ML estimates (not first-principles results)

We ran ML-r2SCAN+rVV10 with HSE06 band edges on a fluorine interstitial defect (F_i) in Bi3InSn2Se8 [C2/m] (in the growth regime where the defect forms most readily) (remark: further charges may be stable) and found that its E_form (EF at midgap) is 0.63 eV.

We ran ML-r2SCAN with HSE06 band edges on interstitial O in CaBi6O4(NbO4)4 [P-1] (in the growth that favours it most) (remark: further charges may be stable) and found that its E_form (EF at midgap) is 1.39 eV.

When the mercury self-interstitial (Hg_i) in ordered Hg0.5Zn0.5S [Pnma] (in the growth regime where the defect forms most readily) is calculated with ML-r2SCAN+rVV10 with HSE06 band edges (remark: further charges may be stable), the E_form (EF at midgap) is 1.40 eV.

When a germanium-on-nitrogen antisite defect (GeN) in GaGe3N5 [P-6] (in the growth regime where the defect forms most readily) is calculated with ML-r2SCAN with HSE06 band edges (remark: further charges may be stable), the E_form (EF at midgap) is 3.45 eV.